Approximate values: calculated results with some random noise added.

For Coᵢ migration in wurtzite BeO (charge state +1, unpaired electrons: 2), the migration energy for two-dimensional diffusion in the (0 0 1) plane at the approximate HSE level of theory is about 1.23 eV.
Approximate r²SCAN migration barrier along [0 0 1] for Agᵢ migration in zircon-type ZrSiO₄ (charge state +1): 0.65 eV.
In approximate HSE, the Em (3D) associated with aluminum-vacancy-assisted migration of aluminum-site silicon in zinc-blende AlAs (charge state -2) is 2.4 eV.
Modelling Pᵢ migration in rhombohedral LaAlO₃ (charge state -1) (remark: r2SCAN's barrier changed by -0.32 eV from the smaller supercell to the larger, so it may not be converged in the cell's size) with approximate r²SCAN, one finds that the Em (3D) is about 1.25 eV.
Property: Em (3D); system: Al migration by the vacancy mechanism in ZnS (F-43m, zinc-blende, on Zn's site, paired with a vacancy of Zn, charge -1); approximate r²SCAN value: 1.48 eV.
We consider Heᵢ migration in zinc-blende InP (charge state 0), for which the approximate r²SCAN Em (3D) is about 0.8 eV.
Applied to iridium-vacancy-assisted migration of iridium-site indium in fcc Ir, approximate r²SCAN gives the Em (3D) as about 2.7 eV.
The Em (3D) obtained with approximate r²SCAN for Cl migration by the interstitial mechanism in BAs (F-43m, zinc-blende, charge +1) is about 2.29 eV.
Based on approximate r²SCAN, the migration barrier along [0 0 1] for Fᵢ migration in α-quartz GeO₂ (charge state -1) is estimated at about 0.6 eV.
Next is Pt migration by the interstitial mechanism in ZnSe (F-43m, zinc-blende, charge 0), where approximate r²SCAN puts the Em (3D) at 0.4 eV.
The approximate r²SCAN data give the Em (3D) for Auᵢ migration in ordered zinc-blende SiGe (charge state +1) as 0.7 eV.
